Approximate values from a learned model (not calculations):

crystal, symmetry, theory, work function φ [eV]
Al3La3Pd2 (10-10), "P-62m, No. 189", ML-r2SCAN+rVV10, 3.11